Estimates, from a fitted model

Columns: ML-estimated band gap [electronvolts]; ML-estimated volume per atom V₀ [Å³]; ML-estimated melting point [kelvin]; ML-estimated hardness [HV]; ML-estimated Debye temperature [kelvin]
Ba0.1Er0.9Ni0.96Sb (space group F-43m): 0.17 21 1742 557 305
KAl0.2Zn2B0.8Br2O3 (space group R32): 5.9 22 1071 256 222
ZrZnNa2Se4 (space group Pc): 2.0 24 1212 181 224
GaTa0.98Nb0.02O4: 4.5 10.7 1792 1216 507
Sn6Sb6H4O23: 3.5 13.5 1030 461 301
BiCsO2: 2.9 24 1023 160 149
VCsO2F3: 2.8 17.5 623 197 199
Sn5Sr7S15: 2.0 25 1286 238 252
Cu2Zn0.4Cd0.6SnS4: 1.4 21 1214 281 283
BaTa0.99Sb0.01NO2: 1.9 14.0 2052 1115 435
LiAlC4O4: 4.4 12.9 1001 502 462
Co0.39In0.61P (space group F-43m): 0.50 18.6 1131 624 323
RuSe1.5O0.5: 1.0 15.8 1540 1171 398
Y0.04Ga0.96N (space group P6_3mc): 3.3 11.8 2183 1591 597
InAlS3: 2.8 23 1231 333 265
SrGa1.6Al0.4Te4: 1.2 33 1164 194 179
Ga0.84In0.16P: 2.2 21 1493 796 410
GaRb3O3 (space group C2/m): 3.9 20 1110 217 232
Sr0.7Eu0.3Cd2Sb2: 0.37 30 1116 181 181
Sr1.7Ba0.3GaNbO6: 3.7 12.5 1992 1032 464
Ag2SrSn0.04Ge0.96S4: 1.8 22 1193 194 218
Mg0.8Cd0.2O: 4.9 10.1 2403 781 676
CeCsS4: 2.1 28 1186 206 199
Mg0.6Ni2.4ZnTe4: 0.42 22 1123 234 219
Mg0.08Be0.92S: 4.4 15.1 2052 558 634
NaCs3O2: 2.3 27 781 124 138
IrMoZn2O7: 1.6 12.1 1307 691 344
Ta3RbSe2O12: 3.9 15.2 1368 528 308
MgIn2S6: 2.3 21 1119 319 290
SnS1.09Se0.91: 1.6 24 928 179 203
Ca0.95Pb0.05F2: 9.3 13.7 1601 213 479
Ni(SiAs)3: 0.8 18.5 1070 730 398